Formula, Symmetry, System, Method, ΔEf [eV]
Fr₂Pd₃Se₄, No. 69, "neutral Fr monovacancy (V_Fr), at the Fr-rich extreme", ML-DFT-r2SCAN, 3.41
Ti₅NiSb₂, No. 62, "neutral Ti monovacancy (V_Ti), at the Ti-rich extreme", ML-r2SCAN+rVV10, 1.32
LiSc₂AgGe₄O₁₁, No. 129, "neutral O monovacancy (V_O), at the O-rich extreme", ML-r2SCANh, 3.25
Hf₁₅Mn₃Al₂N₁₀, No. 174, "neutral N monovacancy (V_N), at the N-rich extreme", ML-DFT-r2SCAN, 3.28
CoV2Te6, C2/m, "neutral Te vacancy, Te-rich", ML-DFT-r2SCAN, 1.27
ZrGaSb, No. 43, "neutral Sb monovacancy (V_Sb), at the Sb-rich extreme", ML-DFT-r2SCAN, 2.63
Ca₅Al₂Ti₃O₁₄, No. 1, "neutral O monovacancy (V_O), at the O-rich extreme", ML-DFT-r2SCAN, 5.61
BaCuGe₃, No. 107, "neutral Cu monovacancy (V_Cu), at the Cu-rich extreme", ML-DFT-r2SCAN, 0.64
Y₅NiIr₄, No. 123, "neutral Ir monovacancy (V_Ir), at the Ir-rich extreme", ML-DFT-r2SCAN, 0.97
Ba5B18, P4/mmm, "neutral B vacancy, B-rich", ML-DFT-r2SCAN, 2.70
ordered Ga₀.₇₅Al₀.₂₅N, No. 31, "neutral N monovacancy (V_N), at the N-rich extreme", ML-DFT-r2SCAN, 4.56
Mg2HfN2, R-3m, "neutral N vacancy, N-rich", ML-DFT-r2SCAN, 4.04
Sn₃(SbO₄)F₃, No. 146, "neutral F monovacancy (V_F), at the F-rich extreme", ML-DFT-r2SCAN, 4.26
LaAu10Bi, Pmmm, "neutral La vacancy, La-rich", ML-DFT-r2SCAN, 4.00
RbTa₃GaIrO₁₁, No. 15, "neutral O monovacancy (V_O), at the O-rich extreme", ML-r2SCAN+rVV10, 4.59
Hf₃ZrN, No. 6, "neutral N monovacancy (V_N), at the N-rich extreme", ML-DFT-r2SCAN, 4.29
FePdSn, Cmcm, "neutral Fe vacancy, Fe-rich", ML-DFT-r2SCAN, 0.29
ScOs₄In₁₂, No. 25, "neutral Sc monovacancy (V_Sc), at the Sc-rich extreme", ML-DFT-r2SCAN, 2.27
NdRe₂ Laves phase, -, "neutral Nd monovacancy (V_Nd), at the Nd-rich extreme", ML-DFT-r2SCAN, 3.01
CaCu3Ti4O12, Im-3, "neutral O vacancy, O-rich", ML-DFT-r2SCAN, 3.62
olivine-type LiCdPO₄, -, "neutral Li monovacancy (V_Li), at the Li-rich extreme", ML-r2SCAN+rVV10, 5.44
Ga₂Si₄O₁₁, No. 2, "neutral Ga monovacancy (V_Ga), at the Ga-rich extreme", ML-DFT-r2SCAN, 9.48
Co₂₀TaSe₄₂, No. 147, "neutral Ta monovacancy (V_Ta), at the Ta-rich extreme", ML-r2SCAN+rVV10, 3.64
NbXeF7, P-1, "neutral Nb vacancy, Nb-rich", ML-DFT-r2SCAN, 15.59
K₂Zn₃Bi₃, No. 193, "neutral Bi monovacancy (V_Bi), at the Bi-rich extreme", ML-r2SCAN+rVV10, 0.91
BC₆N, No. 160, "neutral N monovacancy (V_N), at the N-rich extreme", ML-DFT-r2SCAN, 5.07
C₃₆H₂₉N₃O₈, No. 1, "neutral C monovacancy (V_C), at the C-rich extreme", ML-DFT-r2SCAN, 0.01
Zn₂NI, No. 61, "neutral N monovacancy (V_N), at the N-rich extreme", ML-DFT-r2SCAN, 2.52
SrTi2Al20, Fd-3m, "neutral Sr vacancy, Sr-rich", ML-DFT-r2SCAN, 2.10
Hf3Mo, P4/mmm, "neutral Hf vacancy, Hf-rich", ML-DFT-r2SCAN, 2.55
Mn3SiO8, P-3m1, "neutral O vacancy, O-rich", ML-r2SCAN+U, 2.34
TlAgSe, No. 62, "neutral Ag monovacancy (V_Ag), at the Ag-rich extreme", ML-r2SCAN+rVV10, 0.36